# Output of a DFT surrogate for possibly hypothetical materials (not first-principles results)

ML-HSE06 run on LaSr3P3 [#198] finished: estimated smallest direct gap = 1.8 eV
ML-r²SCAN run on RhGa2InO6 [#59] finished: estimated smallest direct gap = 1.4 eV
ML-r²SCAN run on Mo5Tl4O17 [#2] finished: estimated smallest direct gap = 2.7 eV
ML-r²SCAN run on Ca2OF2 [Ibam] finished: estimated smallest direct gap = 4.4 eV
ML-r²SCAN run on Fe4Rh6O15 [Pna21] finished: estimated smallest direct gap = 0.7 eV
ML-HSE06 run on Si2O3F2 [#150] finished: estimated smallest direct gap = 8.3 eV
ML-r²SCAN run on Sn8CrGe7F48 [#69] finished: estimated smallest direct gap = 1.0 eV
ML-r2SCAN+rVV10 run on TiBa2GeB4Se12 [#1] finished: estimated smallest direct gap = 1.2 eV
ML-HSE06 run on Ba3Ta2O8 [R-3m] finished: estimated smallest direct gap = 6.2 eV
ML-HSEsol run on Pt2NaTe4 [#10] finished: estimated smallest direct gap = 0.9 eV
ML-r2SCAN+rVV10 run on C12H19Cl3O3Si2 [#2] finished: estimated smallest direct gap = 4.1 eV
ML-r²SCAN run on LiMgAlSi3Sb6 [P21] finished: estimated smallest direct gap = 1.1 eV
ML-HSE06 run on Bi2H8Br3CuNO [#2] finished: estimated smallest direct gap = 2.7 eV
ML-HSE06 run on Hf3KN5 [#2] finished: estimated smallest direct gap = 2.5 eV
ML-HSE06 run on CoLiAsCl6 [#5] finished: estimated smallest direct gap = 3.6 eV
ML-HSE06+D3 run on indium trifluoride [#176] finished: estimated smallest direct gap = 6.7 eV
ML-HSE06 run on NH4HF2 [Pmna] finished: estimated smallest direct gap = 9.3 eV
ML-r²SCAN run on Ti2HfB4O12 [#143] finished: estimated smallest direct gap = 3.2 eV
ML-r2SCAN+U+rVV10 run on IrHgRbCl6 [#149] finished: estimated smallest direct gap = 2.3 eV
ML-HSE06 run on C6H13FO5 [#4] finished: estimated smallest direct gap = 7.4 eV
ML-r2SCAN+rVV10 run on BeMg3Te4 [#215] finished: estimated smallest direct gap = 2.8 eV
ML-r²SCAN run on Tl3TeO3F3 [R3] finished: estimated smallest direct gap = 3.4 eV
ML-PBEsol run on P3Al3SiS8 [#25] finished: estimated smallest direct gap = 1.0 eV
ML-HSE06 run on ScYNa2Te4 [#10] finished: estimated smallest direct gap = 1.7 eV
ML-HSE06 run on K3TlTiO2F4 [C2/c] finished: estimated smallest direct gap = 4.3 eV
ML-GW (G0W0 from r2SCAN) run on SnGa8Ge3O20 [#4] finished: estimated smallest direct gap = 4.8 eV
ML-r²SCAN run on MnRuO3 [P21/c] finished: estimated smallest direct gap = 0.3 eV
ML-r²SCAN run on Al3KFr2F12 [#166] finished: estimated smallest direct gap = 7.8 eV
ML-HSE06 run on Bi2Sn4Mn3Te10 [#111] finished: estimated smallest direct gap = 0.8 eV
ML-r2SCAN+rVV10 run on CrBi2O6 [#29] finished: estimated smallest direct gap = 2.0 eV
ML-HSE06 run on Ti9Sb2Ru6S36O12 [#15] finished: estimated smallest direct gap = 1.6 eV
ML-r²SCAN run on Na3SbIF5 [P-1] finished: estimated smallest direct gap = 4.1 eV